Task: estimate the ML-HSE06 result for the $\mathrm{Pb_{In}}$ defect in double perovskite Ba$_2$InSbO$_6$ (remark: further charges may be stable).
Answer: trap level E$_t$ − E$_v$ (+/0) 2.3 eV

Q: What does ML-r2SCAN with HSE06 band edges give for the $\mathrm{Ba_{Au}}$ defect in YAuO$_2$ (space group P6$_3$/mmc, no. 194) (remark: further charges may be stable)?
A: The trap level E$_t$ − E$_v$ (+/0) is 2.7 eV.

Q: What does ML-r2SCAN with HSE06 band edges give for the $\mathrm{Ba_{K}}$ defect in K$_2$CaGeO$_4$ (space group I$\bar{4}$, no. 82) (remark: further charges may be stable)?
A: The trap level E$_t$ − E$_v$ (+/0) is 5.0 eV.

Task: estimate the ML-r2SCAN+rVV10 with HSE06 band edges result for Cd on Cs's site in Cs2Cd6S7 (space group P42nm) (remark: further charges may be stable).
Answer: trap level E$_t$ − E$_v$ (+/0) 1.7 eV

Task: estimate the ML-r2SCAN with HSE06 band edges result for the $\mathrm{Cl_{O}}$ defect in high-BaSi$_2$O$_5$ (remark: further charges may be stable).
Answer: trap level E$_t$ − E$_v$ (+/0) 5.0 eV

Task: estimate the ML-DD-RSH-CAM result for the $\mathrm{V_{H}}$ defect in H$_{31}$C$_{20}$S$_2$Br$_3$N$_4$ (space group P2/c, no. 13) (remark: further charges may be stable).
Answer: trap level E$_t$ − E$_v$ (+/0) 1.4 eV

Q: What does ML-HSE06 give for the $\mathrm{Au_{i}}$ defect in MgZrN$_2$ (space group I4$_1$/amd, no. 141) (remark: further charges may be stable)?
A: The trap level E$_t$ − E$_v$ (+/0) is 1.6 eV.

Task: estimate the ML-r2SCAN with HSE06 band edges result for the $\mathrm{Na_{i}}$ defect in NaNbOBr$_4$ (space group C2, no. 5) (remark: further charges may be stable).
Answer: trap level E$_t$ − E$_v$ (+/0) 2.3 eV

Task: estimate the ML-r2SCAN with HSE06 band edges result for the $\mathrm{N_{O}}$ defect in ordered Mg$_{0.25}$Zn$_{0.75}$O (space group Pmn2$_1$, no. 31) (remark: further charges may be stable).
Answer: trap level E$_t$ − E$_v$ (+/0) 0.7 eV

Task: estimate the ML-r2SCAN with HSE06 band edges result for the $\mathrm{S_{Nb}}$ defect in Sr$_2$Nb$_3$SbS$_8$ (space group P2$_1$/m, no. 11) (remark: further charges may be stable).
Answer: trap level E$_t$ − E$_v$ (+/0) 0.2 eV

Task: estimate the ML-HSE06 result for the $\mathrm{O_{F}}$ defect in Rb$_2$PdF$_6$ (space group Fm$\bar{3}$m, no. 225) (remark: further charges may be stable).
Answer: trap level E$_t$ − E$_v$ (+/0) 0.8 eV

Task: estimate the ML-DD-RSH-CAM result for the $\mathrm{Mo_{Zn}}$ defect in Zn$_3$InGaO$_6$ (space group R3m, no. 160) (remark: further charges may be stable).
Answer: trap level E$_t$ − E$_v$ (+/0) 4.2 eV

Task: estimate the ML-r2SCAN+rVV10 with HSE06 band edges result for the $\mathrm{Br_{S}}$ defect in NbS$_4$ (space group C2/c, no. 15) (remark: further charges may be stable).
Answer: trap level E$_t$ − E$_v$ (+/0) 0.1 eV

Q: What does ML-DD-RSH-CAM give for the $\mathrm{Al_{Ge}}$ defect in Dy$_3$CuGeSe$_7$ (space group P6$_3$, no. 173) (remark: further charges may be stable; 4f levels left out)?
A: The trap level E$_t$ − E$_v$ (+/0) is 0.1 eV.

Task: estimate the ML-r2SCAN+rVV10 with HSE06 band edges result for the $\mathrm{Ga_{Al}}$ defect in NaAlSi$_2$N$_4$ (space group Pc, no. 7) (remark: further charges may be stable).
Answer: trap level E$_t$ − E$_v$ (+/0) 0.4 eV

Task: estimate the ML-DD-RSH-CAM result for a vanadium antisite on the O site in MgV$_3$Ni$_3$AgO$_{14}$ (space group P$\bar{1}$, no. 2) (remark: further charges may be stable).
Answer: trap level E$_t$ − E$_v$ (+/0) 2.0 eV

Q: What does ML-HSE06 give for the $\mathrm{V_{Ca}}$ defect in Ca$_4$SiGeO$_8$ (space group Imma, no. 74) (remark: further charges may be stable)?
A: The trap level E$_t$ − E$_v$ (+/0) is 0.6 eV.

Q: What does ML-HSE06 give for the $\mathrm{Si_{Ga}}$ defect in ordered In$_{0.75}$Ga$_{0.25}$P (space group P$\bar{4}$3m, no. 215) (remark: further charges may be stable)?
A: The trap level E$_t$ − E$_v$ (+/0) is 1.6 eV.

Task: estimate the ML-DD-RSH-CAM result for N on S's site in Cu2CdSiSeS3 (space group Cm) (remark: further charges may be stable).
Answer: trap level E$_t$ − E$_v$ (+/0) 0.8 eV

Q: What does ML-r2SCAN with HSE06 band edges give for Tm on Cd's site in Cu2CdGeSe4 (space group I-42m) (remark: further charges may be stable; 4f levels left out)?
A: The trap level E$_t$ − E$_v$ (+/0) is 0.8 eV.

Task: estimate the ML-r2SCAN with HSE06 band edges result for the $\mathrm{Sr_{Ca}}$ defect in Ca$_4$Nb$_2$O$_9$ (space group P2$_1$/c, no. 14) (remark: further charges may be stable).
Answer: trap level E$_t$ − E$_v$ (+/0) 1.1 eV

Task: estimate the ML-r2SCAN with HSE06 band edges result for the $\mathrm{Bi_{Pb}}$ defect in PbTl$_4$O$_7$ (space group Pmn2$_1$, no. 31) (remark: further charges may be stable).
Answer: trap level E$_t$ − E$_v$ (+/0) 1.3 eV

Task: estimate the ML-HSE06 result for the $\mathrm{Ba_{i}}$ defect in NaBaPO$_4$ (space group P2$_1$/c, no. 14) (remark: further charges may be stable).
Answer: trap level E$_t$ − E$_v$ (+/0) 5.7 eV

Q: What does ML-r2SCAN with HSE06 band edges give for a Nd dopant on a Cu site in CuO (space group P63mc) (remark: further charges may be stable; 4f levels left out)?
A: The trap level E$_t$ − E$_v$ (+/0) is 1.6 eV.

Task: estimate the ML-HSE06 result for the $\mathrm{N_{i}}$ defect in Ge$_2$(CN$_2$)N$_2$ (space group Aea2, no. 41) (remark: further charges may be stable).
Answer: trap level E$_t$ − E$_v$ (+/0) 1.7 eV

Task: estimate the ML-r2SCAN with HSE06 band edges result for Cl on O's site in LuTaO4 (space group I41/a) (remark: further charges may be stable).
Answer: trap level E$_t$ − E$_v$ (+/0) 4.5 eV

Task: estimate the ML-r2SCAN with HSE06 band edges result for the $\mathrm{S_{Sb}}$ defect in Ti$_2$Ni$_2$GaSb (space group I$\bar{4}$2d, no. 122) (remark: further charges may be stable).
Answer: trap level E$_t$ − E$_v$ (+/0) 0.7 eV

Task: estimate the ML-r2SCAN+rVV10 with HSE06 band edges result for Se vacancy in Na2Mn2Se3 (space group C2/c) (remark: further charges may be stable).
Answer: trap level E$_t$ − E$_v$ (+/0) 1.3 eV

Q: What does ML-DD-RSH-CAM give for Si on Al's site in AlN (space group P63mc) (remark: further charges may be stable)?
A: The trap level E$_t$ − E$_v$ (+/0) is 6.3 eV.

Q: What does ML-DD-RSH-CAM give for N on O's site in ZnInAlO4 (space group Cmcm) (remark: further charges may be stable)?
A: The trap level E$_t$ − E$_v$ (+/0) is 0.8 eV.

Q: What does ML-HSE06 give for the $\mathrm{Ta_{i}}$ defect in Mg$_4$Ta$_2$WO$_{12}$ (space group R$\bar{3}$, no. 148) (remark: further charges may be stable)?
A: The trap level E$_t$ − E$_v$ (+/0) is 4.1 eV.

Q: What does ML-HSE06 give for the $\mathrm{Cl_{S}}$ defect in SiS$_2$ (space group Ibam, no. 72) (remark: further charges may be stable)?
A: The trap level E$_t$ − E$_v$ (+/0) is 2.1 eV.